Q: What does ML-r²SCAN+rVV10 give for LuCsSe$_2$ [R$\bar{3}$m, No. 166]?
A: The hole effective mass is 0.69 m_e.

Task: estimate the ML-r²SCAN+rVV10 result for the (001) surface of AgBiSn2Te4 [P2/m].
Answer: work function Φ 4.36 eV

Q: What does ML-r²SCAN+rVV10 with HSE06 band edges give for trinickel diselenide (10$\bar{1}$1) (R32) on top of aluminum nitride (0001)A (P6$_3$mc), lattice match 2 (remark: this method failed a lab check)?
A: The Schottky barrier height for electrons is 2.75 eV.

Q: What does ML-hybrid DFT (HSE06) give for ZrLu$_2$O$_5$ [C2/c, No. 15]?
A: The electronic dielectric constant is 3.82.

Task: estimate the ML-r²SCAN+rVV10 with HSE06 band edges result for tellurium-site antimony in SnAg$_2$TeS$_2$ [Imm2, No. 44] (remark: further charges may be stable).
Answer: (+1/0) thermodynamic transition level above the valence band edge 0.13 eV

Task: estimate the ML-DFT (r2SCAN) result for GaPr$_3$O [Pm$\bar{3}$m, No. 221].
Answer: plasma energy 3.97 eV

Task: estimate the ML-DFT (r2SCAN) result for Mg$_2$AgF$_5$ [Cmcm, No. 63].
Answer: hole effective mass 5.7 m_e

Task: estimate the ML-DFT (r2SCAN) result for C$_{11}$H$_8$O$_3$ [C2/c, No. 15] (remark: without LO-TO splitting).
Answer: ω$_{max}$(Γ) 3165 cm-1

Q: What does ML-r²SCAN+rVV10 give for the Zr$_2$AsS$_2$ homobilayer (remark: this method failed a lab check)?
A: The interlayer separation energy is 0.330 J m-2.

Q: What does ML-DFT (r2SCAN) give for BaC$_3$Cl [P2$_1$/m, No. 11] (at 300 kelvin)?
A: The isotopically pure lattice thermal conductivity is 8.0 W/m-K.

Task: estimate the ML-r²SCAN on a learned potential's paths result for copper vacancy migration in Nb$_8$Cu$_2$O$_{21}$ [C2/m, No. 12] (ion charge: 1, path: the easiest).
Answer: migration energy barrier 1.05 eV

Q: What does ML-r²SCAN+rVV10 with HSE06 band edges give for a film of sodium bromide (100) (Fm$\bar{3}$m) on Al$_5$C$_3$N(0001) (P6$_3$/mmc)?
A: The VBM of NaBr relative to Al$_5$C$_3$N is -2.19 eV.

Task: estimate the ML-r²SCAN+rVV10 result for BL TiNBr (SG #59) (remark: this method failed a lab check).
Answer: interlayer separation energy 0.245 J m-2

Q: What does ML-r²SCAN+rVV10 with HSE06 band edges give for a film of Sr$_3$P$_4$(100) (Fdd2) on indium monoselenide (0001) (P$\bar{6}$m2)?
A: The VBM of Sr$_3$P$_4$ relative to InSe is 0.53 eV.

Task: estimate the ML-DFT (r2SCAN) result for a Sr$_3$Na$_{12}$Rb$_2$Te$_{10}$(001) slab [Cm, No. 8].
Answer: surface energy per unit area 0.25 J m-2

Q: What does ML-r²SCAN+rVV10 give for a-Al–Y–O–N (27.8 at.% Al, 15.6 at.% Y, 39.6 at.% O and 17 at.% N) (remark: a learned potential made the glass)?
A: The mass per unit volume is 3.96 g/cc.

Task: estimate the ML-r²SCAN+rVV10 result for the lead(001)–anti-CdI2-structured diniobium carbide (01$\bar{1}$2) interface (remark: this method failed a lab check).
Answer: work of separation (WoS) 2.25 J m-2

Q: What does an ML model of a learned potential give for a-Ge–Ta–Mg–O (25.6 at.% Ge, 4.7 at.% Ta, 3.4 at.% Mg and 66.3 at.% O)?
A: The density (d) is 3.92 g/cc.

Task: estimate the ML-r²SCAN+rVV10 result for B3AlSb4 [Pmmm].
Answer: E$_{form}$ 0.21 eV per atom

Task: estimate the ML-r²SCAN+rVV10 result for InAg$_2$SbO$_6$ [P1, No. 1].
Answer: bulk elastic modulus 134 GPa

Q: What does ML-DFT (r2SCAN) give for the (011) surface of Zr2Sc3TiZn12N15 [P-1]?
A: The surface energy per unit area is 1.32 J m-2.

Task: estimate the ML-r²SCAN with hybrid band edges result for TaGaO$_4$ on top of gallium nitride (remark: a learned potential made the glass; this method failed a lab check).
Answer: conduction-band offset ΔE$_c$ (TaGaO$_4$ minus GaN) 1.58 eV

Q: What does ML-hybrid DFT (HSE06) give for CoNiLa$_2$O$_6$ [R$\bar{3}$, No. 148]?
A: The estimated band gap is 1.23 eV.

Task: estimate the ML-r²SCAN+rVV10 with HSE06 band edges result for the potassium(110)–Zr-terminated orthorhombic perovskite-structured calcium zirconate (010) interface.
Answer: Schottky barrier height for electrons 0.71 eV